Surrogate-model predictions for possibly hypothetical materials.

amorphous Al88Ta12 oxide by ML-r2SCAN (remark: a learned potential made the glass) → static relative permittivity 10
a-Bi2O3-Ta2O5 (molar ratio 55:45) by ML-r2SCAN (remark: a learned potential made the glass) → static relative permittivity 26
a-Se44Ge25Hf17Ag14 by ML-r2SCAN (remark: a learned potential made the glass) → static relative permittivity 22
a-Si0.63La0.3Al0.07O0.64N0.78 by ML-r2SCAN (remark: a learned potential made the glass) → static relative permittivity 14
amorphous Y2O3-doped SiO2 (12.4 mol% Y2O3) by ML-r2SCAN (remark: a learned potential made the glass) → static relative permittivity 6.3
a-Se53Te33Ge14 by ML-r2SCAN (remark: a learned potential made the glass) → static relative permittivity 15
amorphous Si44Zr24Zn24Ba8 oxide by ML-r2SCAN (remark: a learned potential made the glass) → static relative permittivity 10
a-Se55S41Sn4 by ML-r2SCAN (remark: a learned potential made the glass) → static relative permittivity 6.8
a-Ta2O5-TiO2-Nb2O5-SiO2 (molar ratio 37.5:37.5:18.8:6.2) by ML-r2SCAN (remark: a learned potential made the glass) → static relative permittivity 21
a-SiO2-TeO2-P2O5 (molar ratio 70.5:25.9:3.6) by ML-r2SCAN (remark: a learned potential made the glass) → static relative permittivity 6.4
amorphous As12Ge20Se68 by ML-r2SCAN (remark: a learned potential made the glass) → static relative permittivity 8
glassy silicon lanthanum oxynitride (La/(Si+La) = 0.12, N/(N+O) = 0.07) by ML-r2SCAN (remark: a learned potential made the glass) → static relative permittivity 6.1
amorphous Hf75Al16Sc9 oxynitride with 61% N by ML-r2SCAN (remark: a learned potential made the glass) → static relative permittivity 23
amorphous B51Mg33Si16 oxide by ML-r2SCAN (remark: a learned potential made the glass) → static relative permittivity 5.7
amorphous Zn52Sn35Ga13 oxide by ML-r2SCAN (remark: a learned potential made the glass) → static relative permittivity 14
a-C36N8Si56 (ρ = 2.154 g/cm³) by ML-r2SCAN (remark: a learned potential made the glass) → static relative permittivity 12